Estimated by a model fitted to DFT

| Compound | Space group | System | Functional | Remark | Result |
|---|---|---|---|---|---|
| monoclinic ZrO2 | P21/c | Ga_Zr-W_Zr complex | ML-HSE06 | shallow levels aren't counted | ε(+2/+1) − E_V 0.41 eV |
| germanium | - | nearest-neighbor pair of Bi in place of one Ge atom and substitutional Au on the Ge sublattice | surrogate HSE06 | - | binding energy with pair and constituents neutral 1.11 eV |
| Hf0.5Zr0.5O2 in hafnia's polar orthorhombic form, with Hf and Zr in alternate (001) planes | - | Mn_Hf substitution paired with a Fe atom at an interstitial site | ML-predicted HSE06 | - | binding energy of the complex formed via Mn_Hf(-2) + Fe_i(0) → Mn_Hf–Fe_i(-2) 0.58 eV |
| silicon | - | Au on Si's site next to F on Si's site | ML-predicted HSE06 | shallow levels aren't counted | location of ε(+1/0) above the valence band edge 0.55 eV |
| zircon, ZrSiO4 | - | Mg_Zr-Mn_Si pair | estimated HSE06 | - | binding energy (positive if they attract) (Mg_Zr(-2) + Mn_Si(-2) → Mg_Zr–Mn_Si(-4)) -1.29 eV |
| monoclinic HfO2 | - | W_Hf substitution next to interstitial Li | estimated HSE06 | shallow levels aren't counted | ε(0/-2) referenced to the valence band edge 5.14 eV |
| fluorite CeO2 | - | nearest-neighbor pair of Zr at a Ce site and Sc substituting for Ce | estimated HSE06 | - | pair binding energy (Sc_Ce(+1) + Zr_Ce(0) → Sc_Ce–Zr_Ce(+1)) 0.5 eV |
| wurtzite ZnO | - | complex of Sr at a site normally held by Zn and one Ag atom in place of a host Zn atom at nearest-neighbour separation | ML-estimated HSE06 | shallow levels aren't counted | ε(0/-1) referenced to the valence band edge 1.2 eV |
| Y3Al5O12 | Ia-3d | migration of interstitial Cd, garnet, charge +2 | surrogate r2SCAN | - | migration barrier 0.67 eV |
| BN | P63/mmc | Ru in interstitial configuration carrying total charge 0, hexagonal | surrogate r2SCAN | - | kinetic barrier to long-range diffusion 0.31 eV |
| wurtzite GaN | - | one Lu atom in place of a host Ga atom with substitutional Mo on the Ga site as its nearest neighbour | estimated HSE06 | shallow levels aren't counted | ε(+2/+1) measured down from the conduction band edge 1.68 eV |
| bixbyite In2O3 | Ia-3 | C_i-In_i pair | ML-predicted HSE06 | shallow levels aren't counted | transition level above valence band (+1/0) 2.58 eV |